Machine-learning estimates, not calculations

We ran surrogate r2SCAN+rVV10 on rhombohedral SrNiF$_{6}$(11$\bar{2}$0) on top of rhombohedral KErS$_{2}$(0001) and found that its work of separation W$_{sep}$ is 0.8 J/m^2.
When rhombohedral Bi$_{3}$Se$_{4}$(0001) on top of fcc Al(111) is calculated with surrogate r2SCAN+rVV10, the work of separation W$_{sep}$ is 1 J/m^2.